* Rb2TlV3F12 [P-1, triclinic]: ML-r2SCAN+U hole mass 12.2 m0
* K3Rb3MnMoH16 [P3m1, trigonal]: ML-r2SCAN electron band mass 2.09 m0